Estimated by a model fitted to DFT

According to estimated r2SCAN+rVV10, a hexagonal BeO(11-20)/β-BeO2H2(001) junction has a work of interfacial separation of 1.7 J/m².
According to estimated r2SCAN+rVV10, a CsCl-type TiTc(100)/cubic GeTe(111) junction (remark: this method failed a lab check: work of separation) has a work of interfacial separation of 3.05 J/m².